Throughout this document, values are a machine-learned model's estimates of what the named functional would produce, not calculations or measurements. Some random noise has been added.

The estimated DFT-r2SCAN segregation energy (best interface site versus semiconductor bulk, negative values favour pile-up) for the Na interstitial located at the Si(001)/TaGe2 (CrSi2 type) boundary (remark: an idealized interface) is about -1.41 eV.
Within the estimated DFT-HSE06 approximation, the binding energy (positive if they attract) (between neutral defects) for an Y–Sc defect pair (Y_Cu–Sc_i) in Cu2O (Pn-3m) takes the value 1.72 eV.
For the strontium–calcium complex (Sr_{Mg}–Ca_{Mg}) in rock salt magnesium oxide, the estimated DFT-HSE06 binding energy Eb (neutral pair from neutral constituents, positive means attraction) is 0.87 eV.
Estimated DFT-HSE06 puts the binding energy (positive if they attract) (between neutral defects) for an interstitial Pd atom adjacent to a H-for-O substitution (Pd_i–H_O) in wurtzite beryllia at 6.8 eV.
When one N atom in an interstitial position attached to the Mg4V complex in diamond cubic silicon (Fd-3m, No. 227) is treated with estimated DFT-HSE06, the interstitial detachment energy (cost of moving the added interstitial far from the cluster, all species neutral) is about 3.1 eV.
Evaluating the relaxed separation work for an interface holding O at 7.1 atoms per nm² between Na(110) and TiSi2(001) (C54 structure) (remark: this method has passed no lab check, and failed one on pairs that react) with estimated r2SCAN+rVV10 gives about 1.5 J m⁻².
At the estimated DFT-r2SCAN level, the interface segregation energy for Bi occupying one Si site at the interface between ScSi and SiGe(001) (remark: an idealized interface) is about -1.0 eV.
In this work, the work of separation for Ru(0001) bonded to HfO2(-111) (baddeleyite structure) with 4.6e14 Cl atoms per square centimetre in between (remark: not checked against measurements) at the estimated DFT-r2SCAN level is 0.0 J m⁻².
We report the estimated DFT-HSE06 incremental interstitial binding energy for a vacancy decorated with one B on adjacent substitutional sites in diamond-cubic Ge (Fd3̄m, no. 227) after capturing a single S interstitial (remark: all defects neutral) as 3.9 eV.
According to estimated DFT-HSE06, the complex binding energy for neutral pair from neutral constituents (isolated defects minus complex) for a pair made of substitutional Pt and Ta in an interstitial position in diamond-cubic germanium equals 1.8 eV.
According to estimated r2SCAN+rVV10, the relaxed work of separation (impurity left on the energetically preferred surface) for W(110) on Mo-terminated Mo2B(001) (CuAl2 structure) with C at a dose of 6.5e14 cm^-2 trapped beneath the film (remark: this method has passed no lab check, and failed one on pairs that react) equals 5.2 J m⁻².
The work of separation (relaxed separated slabs minus the joined interface, per unit area, with the impurity on its preferred side) that estimated r2SCAN+rVV10 assigns to Cd(0001) on LiNbO3(11-20) (lithium niobate structure) with 6.1e14 C atoms per square centimetre where the two meet (remark: this method failed a lab check: a work of adhesion's change between two substrates) is 0.5 J m⁻².
For reference, the estimated DFT-HSE06 binding energy (neutral defects, > 0 is attractive) for a substitutional B impurity at the Zn site next to a substitutional Ni impurity at the Zn site in wurtzite ZnO is about 1.05 eV.
This section concerns one Sn atom in place of a host Si atom at the interface of Si(110) with an overlayer of HfGe (FeB type) (remark: an idealized interface), whose interface segregation energy (referenced to the dopant inside the semiconductor, negative if the best interface site attracts it) in estimated DFT-r2SCAN is -0.7 eV.
